Approximate values: calculated results with some random noise added.

For the unrelaxed work of separation of the Al3La/HfO2 interface (remark: a learned potential made the glass), approximate DFT (r2SCAN) yields about 2.01 J/m^2.
The approximate DFT (r2SCAN) three-dimensional migration energy for interstitial Ti diffusion in rocksalt magnesium oxide (Fm-3m, cubic, charge state +2, unpaired electrons: 2) (remark: In r2SCAN a form with the displaced host atom further from the guest, or the host further rearranged, lies up to 0.2 eV below the lowest compact form) is about 0.59 eV.
System: V_Ga-Si_As in zincblende gallium arsenide (remark: Si_As–v_Ga can rearrange into a lower defect); functional: approximate DFT (r2SCAN); metastable E(2-/-) - E_VBM: 0.4 eV.
With the approximate DFT (r2SCAN) functional, the conduction band discontinuity ΔE_c (positive if higher in In0.5Ga0.5As) for the In0.5Ga0.5As-on-InP(001) heterointerface works out to -0.40 eV.
Result for the Mg0.25Zn0.75O/Mg0.125Zn0.875O heterojunction on a (0001) Mg0.375Zn0.625O substrate, approximate HSE06 with spin–orbit coupling level, conduction band discontinuity ΔE_c (positive if higher in Mg0.125Zn0.875O): about -0.40 eV.
System: Ti_Si-Cl_C in 4H-silicon carbide; functional: approximate hybrid DFT (HSE06); E(2+/3+) - E_VBM: 1.1 eV.
With the approximate r2SCAN+rVV10 with HSE06 band edges functional, the Φ_Bp for a Pt2Si (112) contact to rhombohedral MoS2 (0001) (remark: this method failed a lab check: a barrier's change between two metals on one substrate) works out to 1.05 eV.
For V_O-Si_Sc in cubic scandium oxide, the approximate PBE0 E(2+/3+) - E_VBM is 4.3 eV.
Approximate r2SCAN+rVV10 with HSE06 band edges | InSb (110) deposited on Sb2Se3 (100) | conduction band discontinuity ΔE_c (positive if higher in InSb) | about -0.81 eV
When vacancy-assisted diffusion of substitutional Au on Ir sites in fcc iridium (Fm-3m, cubic) is treated with approximate DFT (r2SCAN), the highest solute-jump saddle-point energy E_sp is about 0.79 eV.
This section concerns vacancy-assisted diffusion of substitutional Sc on Ga sites in zincblende gallium antimonide (F-43m, cubic, charge state -3), whose three-dimensional migration energy in approximate hybrid DFT (HSE06) is 1.5 eV.
The entry for F as an interstitial at the interface of Si0.5Ge0.5 on Si(111) (0.65×10¹⁴ per cm²) (remark: the alloy is an ordered stand-in) records the approximate DFT (r2SCAN) segregation energy from bulk Si0.5Ge0.5 as 0.1 eV.
The predicted 3D migration energy E_m (upper bound) for interstitial Pt diffusion in rhombohedral lithium tantalate (R3c, rhombohedral, charge state 0), using approximate DFT (r2SCAN), is 1.05 eV.
